{"compound": "Li₃Ca₃In₈Te₈Pt (100)", "space_group": "I4̄m2", "method": "ML-r2SCAN+rVV10", "specific surface energy [J/m^2]": 0.48}
{"compound": "Ru(0001)/TeO₂(100) interface", "method": "ML-r2SCAN+rVV10", "remark": "this method failed a lab check", "ideal work of separation [J/m^2]": 1.41}